# Surrogate-model predictions for materials that may not exist (not calculations)

We ran ML-r2SCAN meta-GGA on As1 Ca4 N1 Se1 in I4mm (300 K) and found that its isotopically pure lattice thermal conductivity is 2.24 W/(m K).
When In1 Se8 W4 in F-43m is calculated with ML-r2SCANh, the formation energy is -0.53 eV/atom.